Values estimated by a neural network for known or invented materials.

When Sm5Bi5S2 (C2/m) is calculated with ML-r2SCAN+rVV10, the average volume per atom is 29 Å³/atom.
We ran ML-r2SCAN+rVV10 shifted to the HSE06 gap on monoclinic Ba2Cu2HfTe5 (No. 12) and found that its photon energy hν at the 10 per micron onset of direct absorption is 1.7 eV.
We ran ML-r2SCAN on monoclinic Ac2CeN3 (No. 15) and found that its Drude plasma energy (maximum over directions) is 1.5 eV.
We ran ML-r2SCAN on hexagonal Y3Zr4Rh6B8 (No. 191) and found that its zero-point energy is 53 meV/atom.
We ran ML-r2SCAN on PrCdTl (P63/mmc) and found that its C11 is 119 GPa.
We ran ML-r2SCAN on Y2MgAl (Fm-3m) and found that its average volume per atom is 25 Å³/atom.
We ran ML-r2SCAN on tetragonal Ca2CuAu7 (No. 115) and found that its width of the energy range where the principal components of Re ε differ in sign is 0.00 eV.
We ran ML-r2SCAN+SOC on trigonal LiP3O8 (No. 164) and found that its valence-band linear Rashba/Dresselhaus spin-splitting coefficient is 0.000 eV Å.
We ran ML-r2SCAN+rVV10 on LaZn(110) [Pm-3m]/HfN(100) [Fm-3m] and found that its ΔΦ (LaZn relative to HfN) is 1.1 eV.
When YIrSn2 (Immm) is calculated with ML-r2SCAN, the avg. Im ε_inter for λ from 800 to 2500 nm is 23.
We ran ML-r2SCAN on orthorhombic HoPdGe (No. 44) (remark: probably metallic, and in good metals electrons carry most of the heat) and found that its minimal lattice thermal conductivity (k_min) is 0.69 W m⁻¹ K⁻¹.
We ran ML-r2SCAN+rVV10 with HSE06 band edges on a film of ZrSe3(001) [P21/m] on SrZrO3(100) [Pm-3m] and found that its conduction band offset (ZrSe3 relative to SrZrO3) is -3.7 eV.
When hexagonal La3Rh2AgIn3 (No. 189) is calculated with ML-r2SCAN, the R at λ = 633 nm is 55 %.
When Ho3Ni6Sr2 (Im-3m) is calculated with ML-r2SCAN, the B/G is 2.0.
We ran ML-r2SCAN+rVV10 on tetragonal Cs2OsBr6 (No. 139) and found that its mean-field critical temperature is 57 K.
We ran ML-r2SCAN+rVV10 on As8S3 (R-3m) and found that its absorption cross section per unit volume of a small sphere in water from 400 to 700 nm is 7.0 μm²/μm³.
When monoclinic Na2Sn7N10 (No. 11) is calculated with ML-r2SCAN, the estimated smallest valence-to-conduction band separation at the same k-point is 1.1 eV.
When monoclinic Sn2Nb2O7 (No. 4) is calculated with ML-HSE06, the theoretical density is 5.6 g/cm³.
When tetragonal LaIrV4Si2 (No. 123) is calculated with ML-r2SCAN, the width of the energy range where the principal components of Re ε differ in sign is 0.00 eV.
When orthorhombic U6Ti2Co3Ni9Ge4 (No. 35) is calculated with ML-r2SCAN, the plasma frequency along the direction where it is lowest is 1.0 eV.
We ran ML-r2SCAN on BaGaPd2 (R-3m) and found that its B/G is 2.7.
When a neutral vacant Ta site in tetragonal BaTa4O6 (No. 123) (in the tantalum-rich limit) is calculated with ML-r2SCAN, the defect formation energy (no ionic relaxation) is 3.5 eV.
When Cu4Ge2HF4Br (P3m1) is calculated with ML-HSE06+D3, the estimated smallest valence-to-conduction band separation at the same k-point is 2.3 eV.
We ran ML-r2SCAN on AgRuF5 (C2/c) and found that its splitting between the top valence band and the next same-spin band is 0.06 eV.